A fitted model's guesses for possibly hypothetical materials:

ML-r2SCAN+rVV10 run on trinickel diselenide (10-11) on magnesium fluoride (101) (remark: this method failed a lab check) finished: work of separation = 0.36 J/m²
ML-r2SCAN+rVV10 run on Ba5Sb4(100) on indium phosphide (110) (remark: this method failed a lab check) finished: work of separation = 1.02 J/m²
ML-r2SCAN+rVV10 run on cubic zinc sulfide (100) on lead selenide (100) (remark: this method failed a lab check) finished: work of separation = 0.66 J/m²
ML-r2SCAN+rVV10 run on LaCu2(0001) on YCu5(10-10) (remark: this method failed a lab check) finished: work of separation = 3.02 J/m²
ML-r2SCAN+rVV10 run on Ta2Ni(110) on lithium iodide (110) (remark: this method failed a lab check) finished: work of separation = 1.19 J/m²
ML-r2SCAN+rVV10 run on strontium disulfide (001) on barium sulfide (100) (remark: this method failed a lab check) finished: work of separation = 0.35 J/m²
ML-r2SCAN+rVV10 run on P-4m2 AlInP2(100) [zincblende (110)] on Pnma BaH2(011) (remark: this method failed a lab check) finished: work of separation = 1.37 J/m²
ML-r2SCAN+rVV10 run on Cmce Bi2TeO6(010) on Pna21 CdP2(010), fit 2 (remark: this method failed a lab check) finished: work of separation = 1.28 J/m²